Estimates, from a fitted model

# ML-estimated thermal conductivity [W/(m K)]; ML-estimated average volume per atom [Å^3]; ML-estimated formation enthalpy [eV/atom]; ML-estimated characteristic Debye temperature [kelvins]
Ca₀.₈Sr₀.₂F₂: 4.3 13.98 -4.24 470
Ca₂.₉₇Fe₀.₀₃Al₂Si₃O₁₂H₀.₂₈ [Ia3̄d, cubic]: 6.3 10.32 -3.39 820
CsFeSn₂O₆: 3.9 14.78 -1.90 390
YSn: 22 27.0 -0.87 280
Ba₂Gd₃P₅Zn: 1.3 25.8 -1.39 270
Ba₂MgSeO₆: 3.7 12.95 -2.45 470
CsTe2Cl5: 0.63 32.1 -1.04 140
ReBi₂Se₅: 1.3 25.8 -0.32 150
LiCaF3: 3.8 11.06 -3.82 550
Ca₀.₈₃Sr₀.₁₇F₂: 4.4 13.90 -4.24 470
VB₂Te₄: 3.2 22.5 -0.19 210
YTi₂V₃O₁₃: 2.7 13.23 -2.89 470
Cs₂SeF₆: 0.69 20.4 -2.35 150
Eu₃Ga₂As₄: 2.1 25.7 -1.07 240
AlTeRhO₆: 14 10.21 -1.75 610
VIrSi: 9 13.67 -0.69 410
Sr₄GeAs₄: 1.3 29.0 -1.08 250
In₂O₅ [C2/c, monoclinic]: 5.0 12.28 -1.25 380
Li₂Zr₄S₄O₉: 3.0 14.69 -2.61 400
LiGe2BiSe3O12: 1.5 13.90 -1.37 340
RbAg5O3: 0.9 18.82 -0.41 160
CuCo₀.₂Sn₁.₈S₄: 1.3 20.7 -0.50 270
Ba₄GdB₃O₁₀: 1.5 15.16 -3.20 340
CI₃: 1.4 36.1 0.33 110
Sr₄ErGd₃O₁₀: 1.4 15.87 -3.50 370
MgNi(GeO₃)₂ [C2/c, monoclinic]: 5.7 10.69 -2.10 550
Sr₂ErPO₆: 2.3 12.86 -3.41 480
Bi₂NbSe₄: 0.74 26.4 -0.50 170
Zn₀.₃₆₅Ga₀.₄₅₃S₀.₉₄Se₀.₀₆: 4.4 20.7 -1.00 320
SrH₄MoO₆: 1.6 11.58 -1.79 330
Sr₄Mg₂Si₃: 1.8 27.8 -0.44 320